Estimated by a model fitted to DFT

Formula	Symmetry	Case	Functional	Remark	Result
wurtzite aluminum nitride	-	C-N pair (C<sub>i</sub>–N<sub>i</sub>)	surrogate HSE	shallow levels aren't counted	charge-state transition level (3+/+) referenced to the VBM 1.1 eV
monoclinic hafnia	-	C-Si pair (CHf–SiHf)	ML-HSE	shallow levels aren't counted	charge-state transition level (4-/5-) under the CBM 0.29 eV
4H-silicon carbide	-	S-Sb pair (SC–SbSi)	surrogate HSE	-	binding energy E<sub>b</sub> ((S<sub>C</sub>-Sb<sub>Si</sub>)<sup>•</sup> from S<sub>C</sub><sup>×</sup> + Sb<sub>Si</sub><sup>•</sup>, > 0 is attractive) 0.63 eV
diamond cubic silicon	Fd-3m	Te-Co pair (Te<sub>Si</sub>–Co<sub>i</sub>)	ML-predicted HSE	-	binding energy E<sub>b</sub> ((Te<sub>Si</sub>-Co<sub>i</sub>)<sup>×</sup> from Te<sub>Si</sub><sup>×</sup> + Co<sub>i</sub><sup>×</sup>, > 0 is attractive) 0.45 eV
HZO (HfZrO<sub>4</sub>)	Pc	As-Mg pair (AsO–MgHf), ordered alloy structure	surrogate HSE	shallow levels aren't counted	charge-state transition level (-/3-) under the CBM 2.45 eV
diamond-cubic carbon	-	C-vacancy-assisted migration of C-site La, net charge 0	ML-r²SCAN	-	migration barrier 9.83 eV
zinc blende SiGe	-	Sr-O pair (Sr<sub>Si</sub>–O<sub>i</sub>), ordered alloy structure	estimated HSE	-	binding energy E<sub>b</sub> (Fermi level in the middle of the gap, > 0 is attractive) 0.65 eV
β-Ga2O3	C2/m	C on Ga's site next to a vacancy of O	estimated HSE	-	binding energy E<sub>b</sub> ((C<sub>Ga</sub>-V<sub>O</sub>)<sup>•</sup> from C<sub>Ga</sub><sup>•</sup> + V<sub>O</sub><sup>×</sup>, > 0 is attractive) 0.61 eV
alpha-aluminum oxide	-	Be-P pair (BeAl–PAl)	surrogate HSE	shallow levels aren't counted	charge-state transition level (3-/5-) referenced to the VBM 7.79 eV
monoclinic zirconium dioxide	P2<sub>1</sub>/c	I-Sc pair (IO–ScZr)	estimated HSE	shallow levels aren't counted	charge-state transition level (2+/0) referenced to the VBM 1.07 eV
wurtzite gallium nitride	P6<sub>3</sub>mc	vacancy-Na pair (V<sub>Ga</sub>–Na<sub>i</sub>)	surrogate HSE	-	binding energy E<sub>b</sub> ((V<sub>Ga</sub>-Na<sub>i</sub>)<sup>•</sup> from V<sub>Ga</sub><sup>×</sup> + Na<sub>i</sub><sup>•</sup>, > 0 is attractive) 1.01 eV
cubic yttria	-	Cl-F pair (Cl<sub>i</sub>–F<sub>i</sub>)	ML-predicted HSE	-	binding energy E<sub>b</sub> (Fermi level at the conduction band minimum, > 0 is attractive) 0.1 eV